Approximate values from a learned model for known or invented materials (not first-principles results).

We ran ML-r2SCAN+rVV10 on Ba2RhP2 (C2/m) and found that its formation energy from the elements is -1.10 eV per atom.